# Learned estimates of DFT results for known or invented materials

La(001) on MoSi2(110) (molybdenum disilicide structure)
functional: ML-r2SCAN+rVV10
remark: this method failed a lab check
W_sep: 2.77 J/m2

YRhPdGe₂ [No. 119]
functional: ML-r2SCAN meta-GGA
K_0: 134 GPa

Pt (111) on a MgCl₂ (0001) substrate
functional: ML-r2SCAN+rVV10 with HSE06 band edges
remark: this method failed a lab check
Schottky barrier Φ_n: 3.21 eV

cubic ZrO₂ (110)/AgAlTe₂ (110) heterostructure
functional: ML-r2SCAN+rVV10 with HSE06 band edges
VBO (ZrO₂ relative to AgAlTe₂): -3.27 eV

Sr₆Pt₅Zn [No. 71]
functional: ML-r2SCAN meta-GGA
plasma frequency: 3.27 eV

(11-1)-oriented Ag₂Ga₂SeO₃ surface [No. 5]
functional: ML-r2SCAN meta-GGA
surface energy γ: 0.63 J/m2

CaGe₂Br₆ [No. 205]
functional: ML-r2SCAN, quasi-harmonic to first order
r²SCAN orientation-averaged coefficient of linear thermal expansion at 300 K: 28.0 ×10⁻⁶ K⁻¹

Ba₄Mn₃SnO₁₂ [No. 166]
functional: ML-r2SCAN+U and HSE06
static dielectric constant ε_0: 20.7